Surrogate-model predictions

At the ML-predicted HSE06 hybrid DFT level, In on C's site next to interstitial Cu in 3C-SiC in F-43m shows a pair binding energy (In<sub>C</sub><sup>+</sup> + Cu<sub>i</sub><sup>+</sup> → (In<sub>C</sub>-Cu<sub>i</sub>)<sup>2+</sup>, > 0 is attractive) of 0.22 eV.